Output of a DFT surrogate for materials that may not exist (not calculations)

[ML-r2SCAN] lithium niobium oxide (Li5NbO4) (space group P-1): heat of formation = -2.17 eV/atom
[ML-r2SCAN] Ta6SbN7 (space group P-6): shear modulus = 159 GPa
[ML-r2SCAN] Cs2ZrTe4As6 (space group Ibam), at 300 K: lattice thermal conductivity κ_pure of isotopically pure material = 0.40 W/(m·K)
[ML-r2SCAN] Mg3Sc12Nb10B12C6O17 (space group P4/mmm): predicted bandgap energy = 0.00 eV
[an ML model of a dielectric-dependent hybrid + SOC] Ba0.5Ca0.5Hf0.25Ti0.75O3/Sr0.5Ca0.5SnO3 heterojunction (substrate: SrTiO3(001)) (remark: this method failed a lab check): Ev(Ba0.5Ca0.5Hf0.25Ti0.75O3) - Ev(Sr0.5Ca0.5SnO3) = 0.78 eV
[ML-HSEsol] KTP-type RbSc(AsO4)F: predicted bandgap energy = 6.40 eV
[ML-HSE06+D3] aluminum cadmium mercury telluride (AlCd3HgTe5) (space group C2): predicted bandgap energy = 1.30 eV
[ML-r2SCAN+rVV10 with HSE06 band edges] Pa-3 PdAs2(110) deposited on P42/mnm MgF2(110) (remark: this method failed a lab check): Schottky barrier to the conduction band = 3.25 eV